Approximate values from a learned model for materials that may not exist.

spinel-type ZnAl₂O₄(001) covered by Sb(0001) by ML-r²SCAN+rVV10 (remark: this method failed a lab check) => reversible work per unit area to separate the interface into two free surfaces 0.36 J/m2
scheelite-type BaWO₄(101) covered by Na(110) by ML-r²SCAN+rVV10 (remark: this method failed a lab check) => reversible work per unit area to separate the interface into two free surfaces 0.39 J/m2
scheelite-type CaWO₄(001) covered by CoAl(110) by ML-r²SCAN+rVV10 (remark: this method failed a lab check) => reversible work per unit area to separate the interface into two free surfaces 0.69 J/m2
zircon-type YPO₄(100) covered by Pd(001) by ML-r²SCAN+rVV10 (remark: this method failed a lab check) => reversible work per unit area to separate the interface into two free surfaces 0.91 J/m2
Be(0001) on Mo-ended Mo2B(001) (CuAl2 structure) by ML-r²SCAN+rVV10 (remark: this method failed a lab check) => reversible work per unit area to separate the interface into two free surfaces 4.53 J/m2
K-ended cubic perovskite-type KMgF₃(001) covered by In(101) by ML-r²SCAN+rVV10 (remark: this method failed a lab check) => reversible work per unit area to separate the interface into two free surfaces 0.25 J/m2
B-type pentoxide-type Ta₂O₅(110) covered by TiN(001) by ML-r²SCAN+rVV10 (remark: this method failed a lab check) => reversible work per unit area to separate the interface into two free surfaces 1.29 J/m2
ZrO₂(001) (tetragonal zirconia type) covered by CuZn(110) by ML-r²SCAN+rVV10 (remark: this method failed a lab check) => reversible work per unit area to separate the interface into two free surfaces 0.77 J/m2
rutile-type ZnF₂(100) covered by Zn(0001) by ML-r²SCAN+rVV10 (remark: this method failed a lab check) => reversible work per unit area to separate the interface into two free surfaces 0.31 J/m2
In(101) on C-ended W2C(110) (ζ-Fe2N structure) by ML-r²SCAN+rVV10 (remark: this method failed a lab check) => reversible work per unit area to separate the interface into two free surfaces 1.75 J/m2
caesium chloride-type RuSi(110) covered by Rh(111) by ML-r²SCAN+rVV10 (remark: this method failed a lab check) => reversible work per unit area to separate the interface into two free surfaces 4.65 J/m2
zircon-type ZrSiO₄(100) covered by CuAu(101) by ML-r²SCAN+rVV10 (remark: this method failed a lab check) => reversible work per unit area to separate the interface into two free surfaces 0.75 J/m2
C(111) (diamond type) covered by CuPd(110) by ML-r²SCAN+rVV10 (remark: this method failed a lab check) => reversible work per unit area to separate the interface into two free surfaces 1.79 J/m2
zircon-type YPO₄(100) covered by Al(111) by ML-r²SCAN+rVV10 (remark: this method failed a lab check) => reversible work per unit area to separate the interface into two free surfaces 0.61 J/m2
rock salt-type MgO(110) covered by Na(110) by ML-r²SCAN+rVV10 (remark: this method failed a lab check) => reversible work per unit area to separate the interface into two free surfaces 1.10 J/m2
TaN(101̄1) (ε-TaN type) covered by CuPd(110) by ML-r²SCAN+rVV10 (remark: this method failed a lab check) => reversible work per unit area to separate the interface into two free surfaces 3.19 J/m2